Crystal & Theory & Remark & ΔE_form [eV per atom] \\
\hline
amorphous WSi (atomic ratio W:Si = 7:93, mass density 2.383 g cm⁻³) & ML-r2SCAN+rVV10 & a learned potential made the glass & 0.3 \\
amorphous Al₂₄.₇Y₆.₅Si₃.₈P₃O₆₂ & ML-r2SCAN+rVV10 & a learned potential made the glass & -3.3 \\
amorphous La64B28P8 oxide & ML-r2SCAN+rVV10 & a learned potential made the glass & -3.4 \\
amorphous Ta₂₄.₈Si₄.₄O₇₀.₈ & ML-r2SCAN+rVV10 & a learned potential made the glass & -3.0 \\
amorphous TeSe (atomic ratio Te:Se = 17:83) & ML-r2SCAN+rVV10 & a learned potential made the glass & 0.1 \\
amorphous Si₁₉.₇Zr₁₂.₃Hf₁.₃O₆₆.₇ & ML-r2SCAN+rVV10 & a learned potential made the glass & -3.2 \\
amorphous Y50Sr50 oxide & ML-r2SCAN+rVV10 & a learned potential made the glass & -3.4 \\
amorphous Sn46Ga32In22 oxide & ML-r2SCAN+rVV10 & a learned potential made the glass & -1.8 \\